Q: What does ML-r2SCAN with HSE06 band edges give for a N monovacancy in Sr7GeN6 (space group Pbcn) (defect formation energy minimized over growth conditions) (remark: further charges may be stable)?
A: The defect formation energy at the valence band maximum (q = -1) is 4.08 eV.

Task: estimate the ML-r2SCAN with HSE06 band edges result for the N self-interstitial in Ba3BN3 (space group P4/mmm) (defect formation energy minimized over growth conditions) (remark: further charges may be stable).
Answer: defect formation energy at the valence band maximum (q = -1) 2.45 eV

Q: What does ML-r2SCAN with HSE06 band edges give for a F substitutional on S in Cu2HgGeSeS3 (space group Cm) (defect formation energy minimized over growth conditions) (remark: further charges may be stable)?
A: The defect formation energy at the valence band maximum (q = -1) is 2.32 eV.

Task: estimate the ML-r2SCAN with HSE06 band edges result for a Cr substitutional on In in ordered In0.875Al0.125P (space group F-43m) (defect formation energy minimized over growth conditions) (remark: further charges may be stable).
Answer: defect formation energy at the valence band maximum (q = -1) 2.60 eV

Task: estimate the ML-r2SCAN with HSE06 band edges result for a Sr monovacancy in SrHg4F10 (space group I4/m) (defect formation energy minimized over growth conditions) (remark: further charges may be stable).
Answer: defect formation energy at the valence band maximum (q = -1) 4.88 eV

Task: estimate the ML-r2SCAN with HSE06 band edges result for a Hg substitutional on O in BaMg3(CO3)4 (space group R32) (defect formation energy minimized over growth conditions) (remark: further charges may be stable).
Answer: defect formation energy at the valence band maximum (q = -1) 8.98 eV

Task: estimate the ML-r2SCAN with HSE06 band edges result for a Co substitutional on Sc in Y3ScO6 (space group Ia-3) (defect formation energy minimized over growth conditions) (remark: further charges may be stable).
Answer: defect formation energy at the valence band maximum (q = -1) 3.57 eV

Task: estimate the ML-r2SCAN+rVV10 with HSE06 band edges result for Sb on the Al site in GaAl2Sb3 (space group C2) (defect formation energy minimized over growth conditions) (remark: further charges may be stable).
Answer: defect formation energy at the valence band maximum (q = -1) 3.21 eV

Task: estimate the ML-r2SCAN+rVV10 with HSE06 band edges result for a Li substitutional on Mg in Cu2MgGeTe4 (space group I-42m) (defect formation energy minimized over growth conditions) (remark: further charges may be stable).
Answer: defect formation energy at the valence band maximum (q = -1) 0.45 eV

Q: What does ML-r2SCAN with HSE06 band edges give for the H interstitial in ordered Zr0.75Ti0.25O2 (space group P-43m) (defect formation energy minimized over growth conditions) (remark: further charges may be stable)?
A: The defect formation energy at the valence band maximum (q = -1) is 6.27 eV.

Q: What does ML-r2SCAN with HSE06 band edges give for a N substitutional on O in SrTe3O8 (space group P4_2/m) (defect formation energy minimized over growth conditions) (remark: further charges may be stable)?
A: The defect formation energy at the valence band maximum (q = -1) is 5.48 eV.

Q: What does ML-r2SCAN with HSE06 band edges give for Ge on P's site in CaCuP (space group P63/mmc) (in the growth that favours it most) (remark: further charges may be stable)?
A: The defect formation energy at the valence band maximum (q = -1) is 0.12 eV.

Task: estimate the ML-r2SCAN+rVV10 with HSE06 band edges result for O on a lattice site in N (space group P-1) (defect formation energy minimized over growth conditions) (remark: further charges may be stable).
Answer: defect formation energy at the valence band maximum (q = -1) 6.16 eV

Q: What does ML-r2SCAN+rVV10 with HSE06 band edges give for a P substitutional on Se in 2H epsilon-GaSe (defect formation energy minimized over growth conditions) (remark: further charges may be stable)?
A: The defect formation energy at the valence band maximum (q = -1) is 1.46 eV.

Q: What does ML-r2SCAN with HSE06 band edges give for the H self-interstitial in KOH (space group Pnma) (defect formation energy minimized over growth conditions) (remark: further charges may be stable)?
A: The defect formation energy at the valence band maximum (q = -1) is 6.31 eV.

Task: estimate the ML-r2SCAN with HSE06 band edges result for the H interstitial in O (space group Fd-3m) (defect formation energy minimized over growth conditions) (remark: further charges may be stable).
Answer: defect formation energy at the valence band maximum (q = -1) 5.77 eV